# Surrogate-model predictions (not first-principles results)

With ML-DFT (r2SCAN), we obtain for Au$_{2}$CuF$_{8}$ [P2$_{1}$/m] a predicted band gap including spin-orbit coupling of 1.06 eV.
With ML-r2SCAN+U shifted to the HSE06 gap, we obtain for SnV$_{4}$GeAs$_{4}$O$_{20}$ [C2/m] a double refraction at long wavelengths of 0.131.
With ML-r2SCAN+rVV10, we obtain for a NiGe(101) (Pnma)/Fe$_{3}$Al$_{2}$Si$_{4}$(001) (Cmcm) stack a ΔΦ (NiGe relative to Fe$_{3}$Al$_{2}$Si$_{4}$) of 0.61 eV.
Calculations on BaCdGeO$_{4}$ [Pnma] with ML-hybrid DFT (HSE06) yield a predicted smallest direct gap of 3.98 eV.
With ML-DFT (r2SCAN), we obtain for Sn$_{5}$Ag$_{5}$Tm$_{3}$Nd$_{2}$ [F$\bar{4}$3m] an intensity reflection coefficient at 633 nm of 54.4 %.
Calculations on Cu$_{4}$RhLa [F$\bar{4}$3m] with ML-DFT (r2SCAN) yield an absorption cross section per particle volume (C$_{abs}$/V) for a small sphere immersed in water, 700 to 1350 nm of 4.55 μm²/μm³.
Calculations on W$_{3}$Sc$_{2}$Mg$_{2}$Ca$_{8}$O$_{22}$ [P6$_{3}$/m] with ML-r2SCAN + SOC yield a VB spin-splitting coefficient α of 0.0000 eV Å.
Calculations on In26Ga4Bi9 [Pmmm] with ML-r2SCAN+rVV10 yield a total DOS at the Fermi energy of 0.426 per eV per atom.
With ML-r2SCAN+rVV10 with HSE06 band edges, we obtain for CdF$_{2}$(111) (Fm$\bar{3}$m) contacted by VB$_{2}$(10$\bar{1}$1) (P6/mmm) (remark: this method failed a lab check) a hole Schottky barrier of 4.85 eV.
With ML-DFT (r2SCAN), we obtain for PtRhScCa [P4mm] an intensity reflection coefficient at 550 nm of 58.1 %.
Calculations on the (100) face of TmYbO$_{3}$ [Pnma] with ML-DFT (r2SCAN) (remark: 4f levels left out) yield a predicted E$_{gap}$ at the surface of 0.62 eV.
Calculations on Tl$_{16}$Sr$_{8}$S$_{12}$O$_{9}$ [Pmna] with ML-DFT (r2SCAN) yield an elastic tensor component C$_{66}$ of 20.3 GPa.